{"compound": "Rh2Pt3Cu", "space_group": "P4/mmm", "system": "paired Pt-on-Rh and Rh-on-Pt antisites, charge: 0", "method": "ML-r2SCAN", "site-exchange energy for two neighboring atoms [eV]": -0.01}
{"compound": "amorphous In34Sn32Ge23W11 oxide", "method": "ML-r2SCAN+rVV10", "remark": "a learned potential made the glass", "ΔE_form [eV/atom]": -1.81}
{"compound": "(010) Ag3CuCd surface", "space_group": "P2_1/m", "method": "ML-r2SCAN", "H adsorption energy (r2SCAN) [eV]": 0.05}
{"compound": "amorphous P37Mo34Si29 oxide", "method": "ML-r2SCAN", "remark": "a learned potential made the glass", "DC dielectric constant": 6.97}
{"compound": "cubic TmMg(110)/anti-ThCr2Si2-type La2BiO2(101), fit 2", "method": "ML-r2SCAN+rVV10", "remark": "this method failed a lab check", "interface separation energy [J/m²]": 1.66}
{"compound": "GaAs/GaAs0.375Sb0.625, strained to GaAs (001)", "method": "ML-HSE06 with spin–orbit coupling", "remark": "this method failed a lab check", "valence-band offset (GaAs minus GaAs0.375Sb0.625) [eV]": -0.80}
{"compound": "AlAs/Hg0.375Cd0.625S0.0625Se0.9375, strained to GaSb (110)", "method": "ML-HSE06 with spin–orbit coupling", "remark": "this method failed a lab check", "valence-band offset (AlAs minus Hg0.375Cd0.625S0.0625Se0.9375) [eV]": 0.38}
{"compound": "La4TaNi3", "space_group": "Pmm2", "method": "ML-r2SCAN", "plasma frequency [eV]": 2.99}
{"compound": "LiAgCdGeTe4", "space_group": "I-4", "method": "ML-r2SCAN", "bulk modulus [GPa]": 35.3}
{"compound": "YAg2", "space_group": "P6_3/mmc", "system": "point defect V_Y (q = 0), Y-rich limit", "method": "ML-r2SCAN", "ΔE_f [eV]": 2.21}
{"compound": "KNa3Tl4S4", "space_group": "P2_1/m", "method": "ML-G0W0 with spin-orbit coupling", "predicted bandgap energy [eV]": 2.00}
{"compound": "GeBr2", "space_group": "Pnma", "system": "Ge vacancy migration, ion charge: 2, path: the easiest", "method": "ML-r2SCAN+rVV10 on a learned potential's paths", "migration barrier [eV]": 0.88}
{"compound": "body-centered cubic Ta(110) on top of α-Ge3N4(10-10)", "method": "ML-r2SCAN+rVV10 with HSE06 band edges", "remark": "this method failed a lab check", "E_c − E_F at the interface [eV]": 1.14}
{"compound": "YHo2Lu2BO9", "space_group": "P2_1", "method": "ML-r2SCAN", "remark": "without LO-TO splitting", "top zone-centre optical mode [1/cm]": 1020}
{"compound": "LaAl3Fe5Ni4Hg2", "space_group": "C2/m", "method": "ML-PBEsol", "formation energy from the elements [eV/atom]": -0.18}
{"compound": "Be3Ir/HfO2 stack", "method": "ML-r2SCAN", "remark": "a learned potential made the glass; this method failed a lab check", "EWF [eV]": 3.59}
{"compound": "amorphous SiO2/HfO2 with an oxide layer of 75% Th and 25% Ca", "method": "ML-r2SCAN", "remark": "a learned potential made the glass; this method failed a lab check; the HfO2 is largely crystalline", "Vth change [V]": -0.536}
{"compound": "Ti3Pt5 on top of CdTe(001)", "method": "ML-r2SCAN with HSE06 band edges", "remark": "this method failed a lab check", "E_c − E_F at the interface [eV]": 0.53}
{"compound": "amorphous Co75Hf13La12 oxide", "method": "ML-r2SCAN+rVV10", "remark": "a learned potential made the glass", "ΔE_form [eV/atom]": -2.28}
{"compound": "Pb(001)/Sn-terminated SrSnO3(010) stack", "method": "ML-r2SCAN+rVV10 with HSE06 band edges", "E_c − E_F at the interface [eV]": 0.69}
{"compound": "cubic ScS(100)/cubic Si(110), fit 3", "method": "ML-r2SCAN+rVV10", "remark": "this method failed a lab check", "interface separation energy [J/m²]": 1.48}
{"compound": "PaRh2Al", "space_group": "Fm-3m", "system": "(111) surface", "method": "ML-r2SCAN", "surface formation energy [J/m²]": 1.22}
{"compound": "bilayer Nb2AgSe4", "method": "ML-r2SCAN+rVV10", "remark": "this method failed a lab check", "separation work [J/m²]": 0.413}
{"compound": "LaScO3/AgNb0.25Sb0.75O3, strained to BaZr0.5Sn0.5O3 (001)", "method": "an ML model of a dielectric-dependent hybrid with spin–orbit coupling", "remark": "this method failed a lab check", "valence-band offset (LaScO3 minus AgNb0.25Sb0.75O3) [eV]": -0.56}